{"formula": "hexagonal Hf₅Sb₃Zn", "sg": "P6₃/mcm", "xc": "ML-PBEsol+SOC", "resistivity ρ at 300 K [μΩ-cm]": 55}
{"formula": "film of nickel monoaluminide (110) on niobium carbide (110) (rock salt structure)", "xc": "ML-r2SCAN+rVV10", "remark": "this method failed a lab check", "work of separation W_sep [J/m²]": 3.5}
{"formula": "(Nd,Mg)O_x-inserted amorphous SiO₂/HfO₂ at a cation dose of 10.9×10¹⁴ cm⁻² (50% Nd, 50% Mg)", "xc": "ML-r²SCAN", "remark": "a learned potential made the glass; this method failed a lab check; the HfO2 is largely crystalline", "threshold voltage shift ΔV_th [V]": -0.49}
{"formula": "rhombohedral As₄Sn", "sg": "R3̄m", "xc": "ML-r²SCAN", "resistivity ρ at 300 K [μΩ-cm]": 18}
{"formula": "a-Si-Sr-Al-O (cation ratio Si:Sr:Al = 60:26:14)", "xc": "ML-r2SCAN+rVV10", "remark": "a learned potential made the glass", "gravimetric density [g/cc]": 3.0}
{"formula": "hexagonal magnesium telluride (MgTe)", "sg": "P6₃/mmc", "case": "Li dopant on a Mg site", "xc": "an ML model of the study of a defect (r2SCAN+rVV10, against HSE06's band edges, with one trapped carrier's self-interaction removed)", "remark": "further charges may be stable", "mid-gap defect formation energy in the most favourable chemical-potential limit [eV]": 0.0}
{"formula": "tetragonal Ca₂Ge₃Ru₇Zr", "sg": "I4̄m2", "xc": "ML-r²SCAN", "formation energy from the elements [eV per atom]": -0.3}
{"formula": "P-6m2 NbN(10-10) on P-3m1 CaCd2P2(10-11), fit 3", "xc": "ML-r2SCAN+rVV10 with HSE06 band edges", "remark": "this method failed a lab check", "n-type SBH [eV]": 1.5}
{"formula": "monoclinic P₂PuRbS₇", "sg": "P2₁/c", "xc": "ML-r2SCAN+rVV10", "α_V/3 at 300 K [×10⁻⁶ K⁻¹]": 18}
{"formula": "monoclinic F₁₅FeSn₃", "sg": "Cc", "xc": "ML-HSE06", "predicted band gap E_g [eV]": 5.0}
{"formula": "a-Hf-Pb-O (cation ratio Hf:Pb = 65:35)", "xc": "ML-r2SCAN with HSE06's shift", "remark": "a learned potential made the glass; this method failed a lab check", "predicted Tauc-plot optical bandgap [eV]": 3.5}
{"formula": "hexagonal Ba₃BiN", "sg": "P6₃/mmc", "case": "(101̄0) face", "xc": "ML-r²SCAN", "ionization energy [eV]": 3.2}